Machine-learning estimates, not calculations

* Hf0.5Zr0.5O2 in hafnia's polar orthorhombic form, with Hf and Zr in alternate (001) planes, Y_Zr-Cu_i pair: ML-HSE06 neutral-state association energy 4.66 eV
* c-Si, first-neighbour pair formed by a single O atom replacing Si and W occupying one Si site: ML-HSE06 (remark: shallow levels aren't counted) E_C − ε(+1/0) 0.31 eV
* 4H-SiC, Fe interstitial paired with substitutional Ge on the Si site at nearest-neighbour distance: surrogate HSE06 charge-neutral pair binding energy 0 eV
* monoclinic HfO2 in P21/c, Mg on the Hf sublattice next to O on the Hf sublattice: ML-HSE06 binding energy for E_F pinned at the host's own trapped hole's level 0.68 eV
* HfSiO4 in I41/amd, single Te atom replacing O with Si on the Hf sublattice as its nearest neighbour: ML-predicted HSE06 (remark: shallow levels aren't counted) location of ε(+4/+2) above the valence band edge 0.97 eV
* SrTiO3 in I4/mcm, Ni migration by the interstitial mechanism, tetragonal, charge +2: ML-estimated r2SCAN migration enthalpy 1.97 eV
* corundum (Al2O3), tellurium at an oxygen site next to a vacant oxygen site: estimated HSE06 (remark: shallow levels aren't counted) ε(+3/+2) − E_V 1.16 eV
* quartz (SiO2) in P3221, Cd_Si substitutional defect paired with Cd on the Si sublattice at nearest-neighbour distance: ML-predicted HSE06 (remark: shallow levels aren't counted) 0/-1 transition level relative to the CBM (downward) 5.57 eV